Calculated results with some random noise added

Nb on Hf's site next to a vacancy of O in monoclinic HfO2 [P21/c] was studied in approximate HSE, where its (+2/+3) charge transition level above the VBM equals 3.6 eV.